compound, space group, functional, excess of the smallest direct bandgap over the fundamental bandgap at the DD-r2SCANH level [eV]
monoclinic Ca2CdZn2S5, "C2, #5", ML-DD-r²SCANH with spin-orbit coupling, 0.002